# Estimates from a network trained on simulations for known or invented materials

Al4Co3Cu3Ni2 (I-4m2) by ML-r2SCAN → plasma frequency 4.5 eV
LaAlFe6Ge3 (P2/c) by ML-r2SCAN, from the Fermi surface → mean plasma frequency 2.5 eV
HfCo2 (P6/mmm) by ML-r2SCAN → plasma frequency 3.3 eV
LaPt6Al5 (Fddd) by ML-r2SCAN → plasma frequency 3.4 eV
NbWPd6 (Pmm2) by ML-r2SCAN → plasma frequency 3.7 eV
ScIr5Al6 (Cmmm) by ML-r2SCAN → plasma frequency 4.0 eV
Hf2Zr5N8 (R-3m) by ML-r2SCAN → plasma frequency 5.0 eV
CaZr7ScTa8Ir7 (C2/m) by ML-r2SCAN → plasma frequency 2.9 eV
ThGa3Sb2 (P4/mmm) by ML-r2SCAN → plasma frequency 5.6 eV
Sr3Ca2Mg5Ag10 (P63/mmc) by ML-r2SCAN → plasma frequency 4.2 eV
ZrRhIrCu (Pmmm) by ML-r2SCAN → plasma frequency 4.4 eV
Ta4Fe2Ni7C3 (P63mc) by ML-r2SCAN → plasma frequency 1.6 eV